Machine-learning estimates, not calculations

{"formula": "Fm-3m PaAs(100)/P2_1/c NdSe2(100) interface", "xc": "ML-predicted r²SCAN+rVV10", "remark": "this method failed a lab check: work of separation", "work of interfacial separation [J/m²]": 1.79}
{"formula": "Pmmn Cu3Ge(100)/Pm-3m ErMg(111) interface", "xc": "ML-predicted r²SCAN+rVV10", "work of interfacial separation [J/m²]": 2.64}
{"formula": "P63/mmc Ti(10-10) on P21/c La2Si2O7(001)", "xc": "ML-predicted r²SCAN+rVV10", "remark": "this method failed a lab check: work of separation", "work of interfacial separation [J/m²]": 1.76}
{"formula": "P6_3/mmc Ti(0001)/R-3 ZnGeO3(0001) interface", "xc": "ML-predicted r²SCAN+rVV10", "remark": "this method failed a lab check: work of separation", "work of interfacial separation [J/m²]": 2.46}
{"formula": "Fddd RuAl2(111) on Cmcm DyCl3(001)", "xc": "ML-predicted r²SCAN+rVV10", "work of interfacial separation [J/m²]": 0.7}
{"formula": "P4/nmm TaMoN(001)/Fm-3m Ca(100) interface", "xc": "ML-predicted r²SCAN+rVV10", "work of interfacial separation [J/m²]": 1.36}
{"formula": "Im-3m V(100)/Cmcm LaRh(010) interface", "xc": "ML-predicted r²SCAN+rVV10", "work of interfacial separation [J/m²]": 2.47}
{"formula": "Pnma Pd3B(010) on P42/mnm SnO2(101)", "xc": "ML-predicted r²SCAN+rVV10", "remark": "this method failed a lab check: work of separation", "work of interfacial separation [J/m²]": 2.01}
{"formula": "Pnma IrGe(101)/Fm-3m LuS(100) interface", "xc": "ML-predicted r²SCAN+rVV10", "work of interfacial separation [J/m²]": 2.28}
{"formula": "Fd-3m TiW(100) [bcc (100)]/Fm-3m BaO(100) interface", "xc": "ML-predicted r²SCAN+rVV10", "remark": "this method failed a lab check: work of separation", "work of interfacial separation [J/m²]": 1.37}
{"formula": "Fm-3m Li2Se(111)/Fm-3m Li2S(111) interface", "xc": "ML-predicted r²SCAN+rVV10", "work of interfacial separation [J/m²]": 0.91}
{"formula": "Cu(001) on Ta2Si(112) (CuAl2 structure)", "xc": "ML-predicted r²SCAN+rVV10", "remark": "this method has passed no lab check, and failed one on pairs that react", "work of separation (WoS) [J/m²]": 3.59}